# Surrogate-model predictions for possibly hypothetical materials

ML-DFT (r2SCAN) run on Ba2Sc2Se5 (Cmc21, orthorhombic) finished: ε∞ = 6.5
ML-r2SCAN and r2SCAN+rVV10 run on Cs3LaCl6 (P21/c) finished: ε∞ = 2.6
ML-hybrid DFT (HSE06) run on ScIrBr6 (P1, triclinic) finished: ε∞ = 4.2
ML-r2SCAN+U and PBEsol+U run on CeZnAsO (P4/nmm, tetragonal) finished: ε∞ = 11